A dilute Mn solute in Au (space group R-3m) was studied in ML-r²SCAN+rVV10, where its enthalpy of solution from the pure element equals -0.73 eV. Within ML-r²SCAN, an isolated W solute atom in gamma-Ni is found to have an enthalpy of solution from the pure element of -0.06 eV.